Estimates for ideal, clean interfaces

Formula  Functional  Remark  Work of separation [J/m²]
film of Mg (0001) on MoN (10−11)  surrogate r²SCAN+rVV10  this method has passed no lab check, and failed one on pairs that react  2.4